These calculated values have been blurred a little, so none is exact.

For Fe_Al, Fe_Ga or Fe_In at the In$_{0.5}$Al$_{0.5}$As/In$_{0.5}$Ga$_{0.5}$As(001) interface (1.44×10¹⁴ atoms/cm²), the approximate DFT-r2SCAN energy relative to the main interface site (in place of Ga, in the fourth atomic layer of In0.5Ga0.5As) is about 0.00 eV.
For the energy relative to the main interface site (in place of Ge, in the interior of Ge) for As substituting for Ge or Si at the interface of Ge grown on Si$_{0.25}$Ge$_{0.75}$(001) (1.59×10¹⁴ atoms/cm²) (remark: the alloy is an ordered stand-in), the approximate DFT-HSE06 value is about 0.00 eV.
For In in place of Al or Ga at the interface of Al0.25Ga0.75As on GaAs(001) (1.56×10¹⁴ per cm²), approximate DFT-HSE06 gives the energy relative to the main interface site (in place of Ga, in the first atomic layer of GaAs) as 0.0 eV.
[approximate DFT-HSE06] The energy relative to the main interface site (in place of Ga, in the interior of In0.5Ga0.5P) for Mn in place of Al, Ga or In at the interface of In0.5Al0.5P on In0.5Ga0.5P(001) (1.55×10¹⁴ per cm²) is about -0.01 eV.
For a system consisting of substitutional Sn on Ge or Si sites at the Si$_{0.5}$Ge$_{0.5}$/Ge(001) interface (1.55×10¹⁴ atoms/cm²) (remark: the alloy is an ordered stand-in), the approximate DFT-r2SCAN energy relative to the main interface site (in place of Ge, in the second atomic layer of Ge) is 0.0 eV.
At the approximate DFT-HSE06 level, the energy relative to the main interface site (as an interstitial, in the interface) for the Ge/Si(110) heterojunction with F incorporated interstitially at the interface (1.59×10¹⁴ atoms/cm²) is about -0.01 eV.
The approximate DFT-HSE06 value of the energy relative to the main interface site (in place of Al, in the interior of Al0.5Ga0.5As) for the B-for-Al or B-for-Ga substitution at the heterointerface of Al$_{0.5}$Ga$_{0.5}$As on (001)-oriented GaAs (1.56×10¹⁴ atoms/cm²) is 0.0 eV.
The approximate DFT-r2SCAN result for the energy relative to the main interface site (in place of N, in the first atomic layer of Al0.25Ga0.75N) of interfacial N-site Te in the Al$_{0.25}$Ga$_{0.75}$N/GaN(0001) heterostructure (2.85×10¹⁴ atoms/cm²) is about 0.05 eV.
